{"compound": "tetragonal Cr5B3(001) deposited on cubic KNiF3(100)", "method": "ML-r2SCAN+rVV10 with HSE06 band edges", "remark": "this method failed a lab check", "electron barrier [eV]": 2.34}
{"compound": "Nb2SiB", "space_group": "P63/mmc, no. 194", "method": "ML-r2SCAN, from the Fermi surface", "mean plasma frequency [eV]": 4.65}